germanium selenide (space group Pnma), Sb atom occupying a Ge lattice site (Sb_Ge), in the growth environment that most promotes this defect / ML-r2SCAN+rVV10 with HSE06 band edges (remark: further charges may be stable) / formation energy for EF in the middle of the band gap 0.61 eV
a-Ti3Se7 / ML-r2SCAN+rVV10 (remark: a learned potential made the glass) / mass per unit volume 4.39 g/cm³
W (space group Im-3m), dilute Au solute / ML-DFT (r2SCAN) / solution energy E_sol (elemental solute reference) 2.01 eV
Ba6H12BO4N2Br (space group P1) / ML-r2SCAN+rVV10 / estimated band gap 4.03 eV
Ba2MgInBi2P (space group C2/m) / ML-r2SCAN+rVV10 / incompressibility 34.2 GPa
Ca6CuIn5 (space group R-3) / ML-DFT (r2SCAN) / plasma frequency 4.57 eV
Cu3WSi4 (space group I-42m), neutral vacancy on the W sublattice (V_W), W-rich / ML-r2SCAN+rVV10 / energy of formation 1.59 eV
a-AlYON (29.8 at.% Al, 13.4 at.% Y, 40.9 at.% O and 15.9 at.% N) / ML-r2SCAN+rVV10 (remark: a learned potential made the glass) / formation energy per atom -2.84 eV per atom
Ta2PdSb2 (space group P63/mmc), (11-28) surface plane / ML-DFT (r2SCAN) / work function 4.48 eV
W3CoB3 (space group Cmcm) / ML-DFT (r2SCAN) / incompressibility 359 GPa
Cu (space group Fm-3m), dilute Pt solute / ML-DFT (r2SCAN) / solution energy E_sol (elemental solute reference) -0.59 eV
TiBiNpO6 (space group Pban) / ML-DFT (r2SCAN) / mh* 10.1 m_0
PbTiO3–BiInO3 heterointerface (substrate: BaSnO3(001)) / an ML model of a dielectric-dependent hybrid+SOC (remark: this method failed a lab check) / CBM of BiInO3 relative to PbTiO3 0.87 eV
TlPbI3 (space group Cmcm), (100) surface, from the bulk band edges / ML-r2SCAN+rVV10 / ionization potential (IP) 6.12 eV
MoNi3/BAs (001) interface / ML-DFT (r2SCAN) / interfacial energy 1.06 J/m2
Fr4CaCdPo4 (space group I222), (010) surface plane / ML-r2SCAN+rVV10 / ionization potential (IP) 3.79 eV